crystal, symmetry, case, method, remark, result
Zr2V5Ag2Te8Se2, Pccn, "interstitial V, in the growth that favours it most", ML-r²SCAN+rVV10 with HSE06 band edges, further charges may be stable, formation energy ΔEf with the Fermi level at the center of the bandgap 2.04 eV
Ag3TaSe2S2, C2, -, ML-r²SCAN+rVV10, -, shear modulus μ 9.4 GPa
Ca2AuSi3, Fmmm, -, ML-r2SCAN meta-GGA, -, bulk modulus B 74 GPa
Pr3Zr6P2, Im-3m, -, ML-DFT (PBEsol), 4f levels left out, estimated band gap Eg 0.00 eV
AlP, F-43m, "Mg on Al's site, in the growth that favours it most", ML-r²SCAN with HSE06 band edges, further charges may be stable, formation energy ΔEf with the Fermi level at the center of the bandgap 0.84 eV
Ti9B4Pb15O39, Pnma, -, ML-r2SCAN meta-GGA, -, static dielectric constant 44.2
ZnBAsSe, Imma, "point defect H(i), at the chemical potential limit most favorable to the defect", ML-r²SCAN+rVV10 with HSE06 band edges, further charges may be stable, formation energy ΔEf with the Fermi level at the center of the bandgap 1.39 eV
a-AlLaHfTaOx (Al:La:Hf:Ta = 94:2:2:2), -, -, ML-r²SCAN with HSE06's shift, a learned potential made the glass; this method failed a lab check, estimated Tauc-plot optical bandgap 5.87 eV